At the ML-G0W0 with spin-orbit coupling level, trigonal Ca2Y2S5 in P-3m1, no. 164 shows a predicted band gap of 3.67 eV. According to ML-DD-r2SCANH with spin-orbit coupling, Cs20BiAs3N16F8 in Amm2 has a predicted band gap of 3.32 eV.